Values estimated by a neural network (not simulated directly):

| Formula | Space group | System | Functional | Lattice contribution to the thermal conductivity with 100 nm grains [W/m-K] |
|---|---|---|---|---|
| rhombohedral Mg₂FeVO₆ | R3, #146 | at 300 K | ML-r²SCAN+U | 4.4 |